Surrogate-model predictions

| formula | space group | system | theory | remark | result |
|---|---|---|---|---|---|
| α-alumina | R-3c, No. 167 | complex of Al-site Li and Al-site Ta (LiAl–TaAl) | ML-HSE06 | - | binding energy (positive if they attract) (Li_Al(-2) + Ta_Al(0) → Li_Al–Ta_Al(-2)) 0.26 eV |
| zinc selenide | - | complex of Zn-site Ag and a F interstitial defect (Ag_Zn–F_i) | ML-HSE06 | shallow levels aren't counted | transition level above valence band (-1/-2) 0.98 eV |